# Surrogate-model predictions for materials that may not exist

compound  space group  method  intrinsic resistivity at 300 K [micro-ohm cm]
Li1 Se2 Sr1 Zn1  #164  ML-r²SCAN  49
PrZn3  Pnma  ML-r²SCAN  88
Al5 Co3 Pr2  #72  ML-r²SCAN  93
Ga1 Ni2 S3  #119  ML-GGA-PBEsol  52
Au5 P1 Sr6  #60  ML-r²SCAN  74
Cu1 Te4 Y5  #87  ML-PBEsol + spin-orbit coupling  68
C2 Ta3  #194  ML-GGA-PBEsol  26
C1 Pd4 Zr5  #166  ML-r²SCAN  81
Tm2Fe3Si5  P4/mnc  ML-r²SCAN  87
Ca1 Sc2 Zn1  #225  ML-r²SCAN  56
Ga3 Pd9 Sc2 Si1 Zn1  #47  ML-r²SCAN  29
Cu1 La3  #221  ML-r²SCAN  108
Te2 Y1  #71  ML-PBEsol + spin-orbit coupling  35
Ga2 Ir3 V1  #123  ML-r²SCAN  15
Fe5Cu2Ag2  R3m  ML-GGA-PBEsol  8
AlIn2Fe2Ni  P321  ML-r²SCAN  47
Ba1 Cu6 Ge6 Sr2  #4  ML-r²SCAN  45
Cr3Pd3CS5  Pmm2  ML-r²SCAN  56
Cs1 Cu4 S2 Se3 Y1  #129  ML-r²SCAN  62
Hf6NiSb2  P-62m  ML-r²SCAN  44
Ba1 Sb1 Tl2  #123  ML-r²SCAN  51
Al5Ni3Rh11  P2/c  ML-GGA-PBEsol  41
Ag1 Au1 Ga2 Pd2 Pt2  #216  ML-r²SCAN  9
AgPd2Te4  P2/m  ML-r²SCAN  53
Ge1 Y1 Zn1  #194  ML-r²SCAN  35
Ca7 Hf2 N29 Ti22  #47  ML-GGA-PBEsol  38
Ge1 In2 Ti1  #7  ML-r²SCAN  42
As6 Fe9 Ge2 Zn2  #194  ML-GGA-PBEsol  146
Sn3Bi3Pd4  P63/mmc  ML-PBEsol + spin-orbit coupling  31
Hf6Si5  Ibam  ML-r²SCAN  102
B4 Ho1 In1  #65  ML-GGA-PBEsol  12
C4 Sc1 Ta3  #221  ML-PBEsol + spin-orbit coupling  18